Surrogate-model predictions

Crystal & Theory & Remark & Result \\
\hline
C2/m TaSb$_{2}$ (001) on top of P4$_{2}$/nmc ZrO$_{2}$ (100) & ML-predicted r²SCAN+rVV10 & this method failed a lab check: work of separation & interface separation energy 2 J/m^2 \\
I4/mcm V5Si3(100) on I4/mmm HfH2(112) & ML-predicted r²SCAN+rVV10 & - & interface separation energy 3.26 J/m^2 \\
P-4m2 AlGaAs2(112) [zincblende (110)] on Pnma CaZrO3(100) & ML-predicted r²SCAN+rVV10 & - & interface separation energy 1.65 J/m^2 \\
Pnma InSbS$_{3}$ (001) on top of Pnma Ca$_{2}$Ge (001) & ML-predicted r²SCAN+rVV10 & - & interface separation energy 1.6 J/m^2 \\
Fm-3m LiI(111) on I222 Ag2BaSnSe4(010) & ML-predicted r²SCAN+rVV10 & - & interface separation energy 0.5 J/m^2 \\
P6$_{3}$mc Ru$_{7}$B$_{3}$ (0001) on top of P-3m1 Li$_{2}$CeP$_{2}$ (0001) & ML-predicted r²SCAN+rVV10 & this method failed a lab check: work of separation & interface separation energy 2.46 J/m^2 \\
I4/mmm TiH2(112) on P63/mmc Be(0001) & ML-predicted r²SCAN+rVV10 & - & interface separation energy 2.38 J/m^2 \\
I4/m Ba2CaWO6(112) on R-3m B6As(10-11) & ML-predicted r²SCAN+rVV10 & - & interface separation energy 2.27 J/m^2 \\
Os (0001)/ZrO$_{2}$ (001) (tetragonal zirconia type) stack & ML-predicted r²SCAN+rVV10 & this method failed a lab check: a work of adhesion's change between two substrates & work of interfacial separation per unit area 1.59 J/m^2 \\
P4/mmm CoPt(101) on Fm-3m NdS(100) & ML-predicted r²SCAN+rVV10 & - & interface separation energy 2.08 J/m^2 \\
F-43m InAs (100) on top of I4/m Ba$_{2}$CaWO$_{6}$ (001) & ML-predicted r²SCAN+rVV10 & - & interface separation energy 1.26 J/m^2 \\
Im-3m Ta(100) on Cmcm BaZnOS(010) & ML-predicted r²SCAN+rVV10 & this method failed a lab check: work of separation & interface separation energy 1.19 J/m^2 \\
Pnma Ni$_{3}$B (010) on top of Im-3m V (100) & ML-predicted r²SCAN+rVV10 & - & interface separation energy 5.42 J/m^2 \\
R-3m RbDyO$_{2}$ (0001) on top of R-3m Ba$_{3}$As$_{2}$O$_{8}$ (0001) & ML-predicted r²SCAN+rVV10 & - & interface separation energy 0.64 J/m^2 \\
I4$_{1}$/amd Sn (101) on top of Fm-3m NbC (100) & ML-predicted r²SCAN+rVV10 & - & interface separation energy 1.11 J/m^2 \\
P6$_{3}$/mmc YCuO$_{2}$ (10-10) on top of R-3m CuInO$_{2}$ (01-12) & ML-predicted r²SCAN+rVV10 & - & interface separation energy 0.97 J/m^2 \\
I4/mmm Hf$_{3}$Te$_{2}$ (001) on top of I4/mmm Mn$_{3}$Ga (001) & ML-predicted r²SCAN+rVV10 & - & interface separation energy 1.53 J/m^2 \\
Pnma YCuS$_{2}$ (001) on top of P-3m1 Nd$_{2}$O$_{2}$S (0001) & ML-predicted r²SCAN+rVV10 & - & interface separation energy 0.65 J/m^2 \\
Im-3m Mo (110) on top of P4/mbm Ta$_{3}$B$_{2}$ (110) & ML-predicted r²SCAN+rVV10 & - & interface separation energy 6.92 J/m^2 \\
Fd-3m LaMg2(111) on P63/mmc Er(0001) & ML-predicted r²SCAN+rVV10 & - & interface separation energy 2.16 J/m^2 \\
Pnnm Zr$_{2}$Se (100) on top of Fm-3m CoSi$_{2}$ (110) & ML-predicted r²SCAN+rVV10 & - & interface separation energy 2.19 J/m^2 \\
Fm-3m CaF$_{2}$ (111) on top of P-3m1 Nd$_{2}$O$_{3}$ (0001) & ML-predicted r²SCAN+rVV10 & - & interface separation energy 1.42 J/m^2 \\
P6/mmm MgB$_{2}$ (10-11) on top of P6/mmm ZrB$_{2}$ (10-11) & ML-predicted r²SCAN+rVV10 & - & interface separation energy 4.88 J/m^2 \\
I4/m Nb$_{4}$N$_{5}$ (100) on top of Fm-3m Rb$_{2}$O (111) & ML-predicted r²SCAN+rVV10 & this method failed a lab check: work of separation & interface separation energy 0.62 J/m^2 \\